Estimated by a model fitted to DFT

Crystal & Functional & Remark & Work of separation W$_{sep}$ [J/m2] \\
\hline
YRh$_{2}$ (100) (Fd$\bar{3}$m) on top of LiTa$_{3}$O$_{8}$ (110) (C2/c) & ML-predicted r2SCAN+rVV10 & this method failed a lab check: work of separation & 1.4 \\
Co (10$\bar{1}$1) (P6$_{3}$/mmc) on top of Pt (111) (Fm$\bar{3}$m) & ML-predicted r2SCAN+rVV10 & - & 4.7 \\
R-3m Sr2NI(11-20) on P63/mmc InSe(0001) & ML-predicted r2SCAN+rVV10 & - & 0.3 \\
Ti$_{3}$AlC (110) (Pm$\bar{3}$m) on top of Ba$_{3}$W$_{2}$O$_{9}$ (01$\bar{1}$2) (R$\bar{3}$c) & ML-predicted r2SCAN+rVV10 & this method failed a lab check: work of separation & 2 \\
NiSi (111) (Pnma) on top of SnF$_{3}$ (100) (Fm$\bar{3}$m) & ML-predicted r2SCAN+rVV10 & this method failed a lab check: work of separation & 0.9 \\
K$_{2}$PdCl$_{6}$ (111) (Fm$\bar{3}$m) on top of CdBr$_{2}$ (0001) (P6$_{3}$mc) & ML-predicted r2SCAN+rVV10 & - & 0.2 \\
TaSi$_{2}$ (0001) (P6$_{4}$22) on top of SrMg (100) (Pm$\bar{3}$m) & ML-predicted r2SCAN+rVV10 & - & 2 \\
TmIn$_{3}$ (110) (Pm$\bar{3}$m) on top of LaSb (100) (Fm$\bar{3}$m) & ML-predicted r2SCAN+rVV10 & - & 1.2 \\
P6/mmm ZrB2(0001) on P42/mnm TiO2(101) & ML-predicted r2SCAN+rVV10 & this method failed a lab check: work of separation & 3.5 \\
Pm-3m MgAu(110) on P-43m Cu3NbSe4(110) & ML-predicted r2SCAN+rVV10 & this method failed a lab check: work of separation & 0.9 \\
Ni$_{3}$Ge (100) (Pm$\bar{3}$m) on top of SrS (100) (Fm$\bar{3}$m) & ML-predicted r2SCAN+rVV10 & this method failed a lab check: work of separation & 1.4 \\
MnPt (001) (P4/mmm) on top of Ba$_{3}$In$_{2}$O$_{6}$ (001) (I4/mmm) & ML-predicted r2SCAN+rVV10 & this method failed a lab check: work of separation & 1.5 \\
PdGe (101) (Pnma) on top of MoO$_{2}$ (001) (P4$_{2}$/mnm) & ML-predicted r2SCAN+rVV10 & - & 1.4 \\
Pd (111) on top of V$_{2}$C (111) & ML-predicted r2SCAN+rVV10 & this method has passed no lab check, and failed one on pairs that react & 4.1 \\
PtTe (0001) (R$\bar{3}$m) on top of Au (111) (Fm$\bar{3}$m) & ML-predicted r2SCAN+rVV10 & - & 1.1 \\
CaTi$_{2}$O$_{4}$ (010) (Cmcm) on top of AgScO$_{2}$ (01$\bar{1}$2) (R$\bar{3}$m) & ML-predicted r2SCAN+rVV10 & this method failed a lab check: work of separation & 1.9 \\